amorphous SiO₂/Ta₂O₅-doped MgO (17.3 mol% SiO₂ and 2 mol% Ta₂O₅) by ML-r²SCAN (remark: a learned potential made the glass) → estimated band gap E_g including band-tail states 3.8 eV
BaSrYWO₆ [P-1, No. 2] by ML-r2SCAN+U → shear modulus G 64 GPa
Sc₁₅MoN₁₆ [Im-3m, No. 229] by ML-r²SCAN → estimated band gap 0.0 eV
PdP(11-22) [P6₃/mmc, No. 194] by ML-r²SCAN → vacuum work function 5.0 eV